The (101) face of tetragonal AlZnRh₂ (space group P4/mmm) was studied in ML-DFT (r2SCAN), where its r2SCAN-calculated sulfur adsorption energy ΔE_S equals -1.93 eV.
rhombohedral Sn₃AlTi₄ (space group R3m) was studied in ML-DFT (r2SCAN), where its Drude plasma frequency equals 2.26 eV.
A single rhodium impurity atom in fcc aluminum was studied in ML-DFT (r2SCAN), where its heat of solution with respect to the pure elemental solute equals -2.19 eV.
The (001) surface of Mg27Ni8TcO36 (space group P4/mmm) (from the bulk band edges) was studied in ML-hybrid DFT (HSE06), where its IP equals 3.83 eV.
Within ML-hybrid DFT (HSE06), orthorhombic RbZnF₃ (rubidium zinc fluoride) (space group Pbcn) is found to have an electronic part of the relative permittivity (εel) of 2.21.
Within ML-DFT (r2SCAN), the (001) face of tetragonal TaHfSi (space group I4/mmm) is found to have a r2SCAN-calculated hydrogen adsorption energy ΔE_H of -0.57 eV.
Within ML-r²SCAN+rVV10, Sn(100)/1L-phosphorene is found to have an unrelaxed W_sep of 0.46 J/m².
Within ML-r²SCAN+rVV10, cubic ScLa₆S₈ (space group Fm3̄m) is found to have an estimated bandgap of 0.00 eV.